Learned estimates of DFT results for known or invented materials

Co5PtSe8 (#216) by ML-r2SCAN meta-GGA => vibrational free energy (200 K) 14.0 meV/atom
VSi2O2N3 (Cmcm) by ML-r2SCAN meta-GGA => vibrational free energy (200 K) 97.8 meV/atom
kesterite Ag2ZnSiSe4 by ML-r2SCAN meta-GGA => vibrational free energy (200 K) -4.6 meV/atom
molybdenum mononitride (MoN) (#194) by ML-r2SCAN meta-GGA => vibrational free energy (200 K) 58.9 meV/atom
BaNi8P4 (#87) by ML-r2SCAN meta-GGA => vibrational free energy (200 K) 25.2 meV/atom
Nb2BiC (#194) by ML-r2SCAN meta-GGA => vibrational free energy (200 K) 25.2 meV/atom
KNa2As (Fm-3m) by ML-r2SCAN+rVV10 => vibrational free energy (200 K) -7.7 meV/atom
Sr6MoO6(BO3)2 (#63) by ML-r2SCAN+rVV10 => vibrational free energy (200 K) 55.9 meV/atom